ML-r2SCANh gives USrKN₃O₁₃ (Fmm2) an estimated electronic band gap of 3.3 eV.
ML-DFT-r2SCAN predicts that Cu₇Pt₄Rh (P-3m1) has an estimated electronic band gap of 0.0 eV.